Neither calculated nor measured, every value below is a machine-learned model's estimate of what the named method would find. Some random noise has been added.

Estimated r²SCAN | the tantalum(110)/gallium nitride (10-10) (wurtzite type) stack with 2.3e14 F atoms per square centimetre between the layers (remark: not checked against measurements) | impurity-modified work of separation | 2.0 J/m^2
With estimated HSE, the binding energy E<sub>b</sub> (neutral defects, positive if bound) for an O-for-P substitution paired with the Au interstitial (O<sub>P</sub>–Au<sub>i</sub>) in zinc-blende gallium phosphide is 1.8 eV.
Within the estimated r²SCAN+rVV10 approximation, the relaxed work of separation (impurity left on the energetically preferred surface) for titanium nitride (001) bonded to zirconia(-111) (baddeleyite structure) with 1.0e15 Cl atoms per square centimetre in between (remark: this method failed a lab check: a work of adhesion's change between two substrates) takes the value 0.41 J/m^2.
Estimated HSE predicts the binding energy for one Hf atom adsorbed on the sheet in the first coordination shell of the Ge-on-W substitution in 1L tungsten disulfide (remark: all defects neutral) to be 3.03 eV.
The binding energy Eb (neutral defects, positive = bound) that estimated HSE assigns to the sodium-zirconium pair (Na(Si)–Zr(i)) in elemental silicon (Si) is 2.7 eV.
Estimated relaxed work of separation (impurity left on the energetically preferred surface) for gold(111) deposited over O at an areal density of 8.2 nm^-2 on ruthenium dioxide (100) (rutile type) (remark: not checked against measurements) (estimated r²SCAN): about 1.0 J/m^2.
[estimated HSE] The E_bind for neutral defects (energy released on pairing) for a defect pair of a substitutional Hf atom and a substitutional B atom in Si is 1.32 eV.
With the estimated HSE functional, the association energy (neutral defects, positive = bound) for the gold-tin pair (Au_La–Sn_La) in hexagonal La2O3 (No. 164) works out to about 4.0 eV.
Based on estimated r²SCAN+rVV10, the work of separation (relaxed, with the impurity staying on whichever surface gives the lower energy) for antimony(0001) on ditungsten carbide (111) (ζ-Fe2N type) with 1.50 ML of B between them (remark: this method has passed no lab check, and failed one on pairs that react) is estimated at 1.3 J/m^2.
Estimated r²SCAN predicts the segregation energy for the Se_Si substitutional defect at the buried interface of tungsten-covered silicon(111) (remark: an idealized interface) to be -1.7 eV.
Turning to iridium(001)/yttrium orthovanadate (100) (zircon type) with 1 ML of Cl between film and substrate (remark: this method failed a lab check: a work of adhesion's change between two substrates), the estimated r²SCAN+rVV10 relaxed interfacial work of separation amounts to 0.5 J/m^2.
Density functional theory with estimated HSE puts the binding energy E_b for neutral defects (isolated defects minus complex) for a complex of substitutional chlorine and a ruthenium interstitial defect (Cl_Ge–Ruᵢ) in α-germanium at 1.98 eV.
[estimated HSE] The association energy (neutral defects, energy released on pairing) for the (W_{Ge}–P_{Ge}) defect complex in Ge (germanium) is 1.7 eV.
At the estimated r²SCAN level, the interfacial work of separation (both surfaces relaxed, impurity retained by the one that binds it more strongly) for an interface holding S impurities at 1.1e15 cm⁻² between CuAu(101) and Ti-terminated titanium diboride (0001) (aluminium diboride type) (remark: not checked against measurements) is 0.48 J/m^2.
According to estimated r²SCAN, the impurity-modified work of separation for the copper(001)-on-Al-terminated vanadium aluminum carbide (0001) (211 MAX type) interface carrying Zr at a coverage of 0.81 ML (remark: not checked against measurements) equals about 3.31 J/m^2.
For a single O interstitial placed at the strontium-on-silicon(100) interface (remark: an idealized interface), the dopant segregation energy expected from estimated r²SCAN is about -2.7 eV.
This section concerns interstitial Mn at the SiGe(100) face beneath a layer of MoIr (remark: an idealized interface), whose dopant segregation energy (positive if the dopant prefers the semiconductor interior to every interface site) in estimated r²SCAN is about -1.91 eV.
